Estimates for ideal, clean interfaces

Task: estimate the surrogate r²SCAN+rVV10 result for P6/mmm YSi2(11-20) on Fm-3m Rh2P(111).
Answer: work of separation W_sep 2.8 J/m²

Task: estimate the surrogate r²SCAN+rVV10 result for IrGe(011)/TiAl(001).
Answer: work of separation W_sep 4.23 J/m²